Surrogate-model predictions for materials that may not exist (not simulated directly).

Pr0.8Ti0.2O1.6 in contact with InP | ML-r2SCAN with hybrid band edges (remark: a learned potential made the glass; this method failed a lab check; 4f levels left out) | CBM of Pr0.8Ti0.2O1.6 relative to InP 2.50 eV
Zr0.8Ti0.2O1.45N0.36 in contact with ML WSe2 | ML-r2SCAN with hybrid band edges (remark: a learned potential made the glass; this method failed a lab check) | CBM of Zr0.8Ti0.2O1.45N0.36 relative to WSe2 0.58 eV
GeZnO3 in contact with Si | ML-r2SCAN with hybrid band edges (remark: a learned potential made the glass; this method failed a lab check) | CBM of GeZnO3 relative to Si -0.21 eV
La0.6Hf0.4O1.46N0.16 in contact with GaN | ML-r2SCAN with hybrid band edges (remark: a learned potential made the glass; this method failed a lab check) | CBM of La0.6Hf0.4O1.46N0.16 relative to GaN 1.65 eV